ML-HSE06 predicts that Li on Zn's site in MgZnSn2As4 in I-4 (remark: further charges may be stable) has an acceptor ionization energy (0/-1) of 0.02 eV.